Properties predicted by machine learning for real and hypothetical materials:

Crystal  Symmetry  Functional  Result
Sn2Ti3Ag  P-4m2  ML-r2SCAN meta-GGA  transverse sound speed 2.59 km/s
CoMgCuSi  F-43m  ML-r2SCAN meta-GGA  states at Fermi level 0.285 per eV per atom
TiVCr4  F-43m  ML-r2SCAN meta-GGA  interband ε2 (1.5 eV) 49.4
ScFe2C  P6_3/mmc  ML-r2SCAN meta-GGA  interband ε2 (0.5 eV) 52